- Rb3NaMg2Si2O8 (Pca21), temperature: 300: ML-r2SCAN+rVV10 isotropic average of the lattice thermal conductivity tensor at room temperature without isotopic disorder (phonon Boltzmann equation, r2SCAN meta-GGA) 1.07 W m-1 K-1
- MgLu2O4 (Fd-3m): ML-DFT-r2SCAN isotropic average of the lattice thermal conductivity tensor at room temperature without isotopic disorder (phonon Boltzmann equation, r2SCAN meta-GGA) 17.1 W m-1 K-1
- Ba2TiSiP4 (I-42d): ML-r2SCAN+rVV10 isotropic average of the lattice thermal conductivity tensor at room temperature without isotopic disorder (phonon Boltzmann equation, r2SCAN meta-GGA) 3.08 W m-1 K-1
- double perovskite strontium iron niobate (I4/m), evaluated at temperature T = 300 K: ML-DFT-r2SCAN lattice thermal conductivity without isotope scattering 2.97 W m-1 K-1
- Cr2S3 (chromic sulfide) (P-1): ML-DFT-r2SCAN isotropic average of the lattice thermal conductivity tensor at room temperature without isotopic disorder (phonon Boltzmann equation, r2SCAN meta-GGA) 11.2 W m-1 K-1
- Sc2In4Ge3O15 (R-3), evaluated at temperature T = 300 K: ML-DFT-r2SCAN lattice thermal conductivity without isotope scattering 5.4 W m-1 K-1
- CdSe (cadmium(II) selenide) (P63mc), evaluated at temperature T = 300 K: ML-DFT-r2SCAN lattice thermal conductivity without isotope scattering 5.8 W m-1 K-1
- Rb2Li2TiS4 (P42/mcm), evaluated at temperature T = 300 K: ML-r2SCAN+rVV10 lattice thermal conductivity without isotope scattering 1.41 W m-1 K-1
- Ni2PtO4 (Cmmm), evaluated at temperature T = 300 K: ML-r2SCAN+U lattice thermal conductivity without isotope scattering 15.6 W m-1 K-1
- Ti2Se3S3 (Pm): ML-r2SCAN+rVV10 isotropic average of the lattice thermal conductivity tensor at room temperature without isotopic disorder (phonon Boltzmann equation, r2SCAN meta-GGA) 6.0 W m-1 K-1
- La2CuInS5 (Pnma), evaluated at temperature T = 300 K: ML-DFT-r2SCAN lattice thermal conductivity without isotope scattering 1.35 W m-1 K-1
- NiMnCr2O6 (Imma), evaluated at temperature T = 300 K: ML-r2SCAN+U lattice thermal conductivity without isotope scattering 32.0 W m-1 K-1
- HgInPSe (Pmn21), evaluated at temperature T = 300 K: ML-DFT-r2SCAN lattice thermal conductivity without isotope scattering 1.24 W m-1 K-1
- In2GeI2 (P-3m1), evaluated at temperature T = 300 K: ML-r2SCAN+rVV10 lattice thermal conductivity without isotope scattering 2.86 W m-1 K-1
- AgAl(SO4)2 (C2/m): ML-DFT-r2SCAN isotropic average of the lattice thermal conductivity tensor at room temperature without isotopic disorder (phonon Boltzmann equation, r2SCAN meta-GGA) 1.77 W m-1 K-1
- Cd12Zn3SnS16 (I-43m): ML-DFT-r2SCAN isotropic average of the lattice thermal conductivity tensor at room temperature without isotopic disorder (phonon Boltzmann equation, r2SCAN meta-GGA) 3.9 W m-1 K-1
- Be8SiGe2TeSe4S4 (P-1), temperature: 300: ML-DFT-r2SCAN isotropic average of the lattice thermal conductivity tensor at room temperature without isotopic disorder (phonon Boltzmann equation, r2SCAN meta-GGA) 23.8 W m-1 K-1
- MgHg3S4 (P-43m): ML-r2SCAN+rVV10 isotropic average of the lattice thermal conductivity tensor at room temperature without isotopic disorder (phonon Boltzmann equation, r2SCAN meta-GGA) 0.56 W m-1 K-1
- Sr2VO4F (Pbcm), evaluated at temperature T = 300 K: ML-DFT-r2SCAN lattice thermal conductivity without isotope scattering 2.33 W m-1 K-1
- ScInO3 (R3c): ML-r2SCAN+rVV10 isotropic average of the lattice thermal conductivity tensor at room temperature without isotopic disorder (phonon Boltzmann equation, r2SCAN meta-GGA) 13.5 W m-1 K-1
- Li5Cd2In5Se8S4 (R3m), at 300 K: ML-DFT-r2SCAN lattice thermal conductivity without isotope scattering 3.6 W m-1 K-1
- MgAl4Zn3S4N4 (Pca21), evaluated at temperature T = 300 K: ML-DFT-r2SCAN lattice thermal conductivity without isotope scattering 23.2 W m-1 K-1
- Zn2SeTe (P-4m2), evaluated at temperature T = 300 K: ML-DFT-r2SCAN lattice thermal conductivity without isotope scattering 14.0 W m-1 K-1
- Sm2O3 (samarium sesquioxide) (Pccn): ML-DFT-r2SCAN isotropic average of the lattice thermal conductivity tensor at room temperature without isotopic disorder (phonon Boltzmann equation, r2SCAN meta-GGA) 3.5 W m-1 K-1